Formula	Symmetry	Case	Functional	Migration barrier E_m [eV]
tetragonal ordered Hg0.5Zn0.5Se	P-4m2, tetragonal	diffusion of interstitial Se, path: the easiest	ML-r2SCAN+rVV10 on a learned potential's paths	0.21
tetragonal ordered SrHf0.25Ti0.75O3	I4mm, tetragonal	migration of the O vacancy, ion charge: -2, path: the easiest	ML-HSE06 on a learned potential's paths	0.53
BeHfO3	C2/c	Be migration by the interstitial mechanism, charge: 2, path: the easiest	ML-r2SCAN on a learned potential's paths	1.03
monoclinic Ra2Cu2NpSe5	C2/m, monoclinic	migration of the Ra vacancy, ion charge: 1, path: the easiest	ML-r2SCAN on a learned potential's paths	1.30
tetragonal MgIn2Te4	I-4, tetragonal	migration of the Mg vacancy, ion charge: 2, path: the easiest	ML-r2SCAN+rVV10 on a learned potential's paths	1.08
K2Cd2Si2O7	P-31m	O migration by the vacancy mechanism, charge: -2, path: the easiest	ML-HSE06 on a learned potential's paths	0.82
cubic Fe3Ni	Pm-3m, cubic	migration of the Fe vacancy, path: the easiest	ML-r2SCAN on a learned potential's paths	0.67
Cs3SrEr3Sn5Te6O6	P21	O migration by the interstitial mechanism, path: the easiest	ML-r2SCAN+rVV10 on a learned potential's paths	0.69